Estimates, from a fitted model

Does anyone have the ML-estimated formation enthalpy of Zr0.95In0.05N0.935 handy?
It's -1.9 eV/atom.